Task: estimate the ML-r2SCAN result for LaAlAs2 (R3m).
Answer: polaronic electron mass 0.402 m0

Q: What does ML-r2SCAN give for Sn2HfPd3 (#191)?
A: The total density of states (TDOS) at E_F is 0.506 per eV per atom.

Q: What does ML-r2SCAN give for Y2S6O21 (#2)?
A: The P-wave velocity V_P is 4.58 km s⁻¹.

Task: estimate the ML-r2SCAN+U result for Cr4CoMgO8 (#216).
Answer: phonon contribution to the Helmholtz free energy (T = 600 K) -9 meV per atom

Q: What does ML-r2SCAN+rVV10 give for Sr3V2O8(0001) on Si(111), coincidence cell 3?
A: The shortest film–substrate distance is 2.59 Å.

Task: estimate the ML-r2SCAN result for PtCu4Dy (#216) (remark: probably metallic, and in good metals electrons carry most of the heat).
Answer: lower limit of lattice thermal conductivity 0.801 W/(m K)

Q: What does ML-r2SCAN+rVV10 give for Cr2SeAs (#160)?
A: The universal anisotropy is 0.40.

Task: estimate the ML-r2SCAN result for SnScSbP (#123).
Answer: spectral position of the reflectivity minimum 479 nm

Task: estimate the ML-r2SCAN result for Mn2Hf8Ge (#71).
Answer: DOS at E_F 0.641 per eV per atom

Task: estimate the ML-r2SCAN result for Ti2Yb6NiSi3 (P-3m1).
Answer: FM stabilisation energy against the most favourable competing order -1 meV per magnetic atom

Q: What does ML-r2SCAN give for CuW9Si2 (#123)?
A: The average sound velocity is 3.27 km s⁻¹.

Q: What does ML-r2SCAN give for Hf8Si5N3 (#166)?
A: The r.m.s. Fermi speed is 5.74 ×10⁵ m/s.